# A fitted model's guesses for materials that may not exist (not calculations)

ML-r2SCAN run on BiCeNa2S4 [P2/m, no. 10], (001)-oriented surface finished: ionization potential = 2.41 eV